Surrogate-model predictions for materials that may not exist (not first-principles results)

ML-r2SCAN+rVV10 with HSE06 band edges run on BaS3(100)/CdGeAs2(100) finished: valence offset (film less substrate) = -1.1 eV
ML-r2SCAN run on rhombohedral PdZn16MgLa9 (No. 160) finished: estimated band gap = 0.0 eV